Sr₁₀As₂Se₇ [Pnnm, no. 58]
functional: ML-DFT-HSE06
refractive index: 2.3

P₂Te₃O₁₁ [P2₁/c, no. 14]
functional: ML-r2SCANh, of the electrons alone, at long wavelengths
refractive index: 1.9

CaCrB₃O₇ [Cmme, no. 67]
functional: ML-DFT-HSE06
refractive index: 1.8

Ba₂HfO₄ [P2₁/m, no. 11]
functional: ML-DFT-r2SCAN
refractive index: 1.8

Tl₂PtF₆ [P321, no. 150]
functional: ML-DFT-HSE06
refractive index: 1.7

MgHgZn₂Se₄ [I4̄2m, no. 121]
functional: ML-HSEsol, of the electrons alone, at long wavelengths
refractive index: 2.5

K3As [P63/mmc]
functional: ML-r2SCAN and r2SCAN+rVV10
refractive index: 2.5

CuP3 [Pnma]
functional: ML-DFT-r2SCAN
refractive index: 3.9